Estimated by a model fitted to DFT

surrogate r2SCAN+rVV10 predicts that cubic NaCl(110)/orthorhombic Bi2TeO6(010) has a work of interfacial separation of 0.69 J/m^2.

surrogate r2SCAN+rVV10 predicts that tetragonal Ti2N(111)/cubic PbTe(100) (remark: this method failed a lab check: work of separation) has a work of interfacial separation of 2.03 J/m^2.

surrogate r2SCAN+rVV10 predicts that Al3Sc(111) on Ti-ended PbTiO3(100) (tetragonal perovskite structure) (remark: this method failed a lab check: a work of adhesion's change between two substrates) has a work of separation (WoS) of 1.51 J/m^2.

surrogate r2SCAN+rVV10 predicts that tetragonal HfO2(100)/orthorhombic LaYO3(001) has a work of interfacial separation of 2.61 J/m^2.

surrogate r2SCAN+rVV10 gives tetragonal Co2B(101)/trigonal Se(10-10) (remark: this method failed a lab check: work of separation) a work of interfacial separation of 2.46 J/m^2.

surrogate r2SCAN+rVV10 gives P21/c MoO2(100) on P63mc MoN(11-20) a work of interfacial separation of 3.02 J/m^2.

surrogate r2SCAN+rVV10 gives hexagonal Cr2AlC(0001)/rock-salt InTe(100) a work of interfacial separation of 2.5 J/m^2.

surrogate r2SCAN+rVV10 gives Fm-3m Rh(110) on Pm-3m LaCd(100) a work of interfacial separation of 4.73 J/m^2.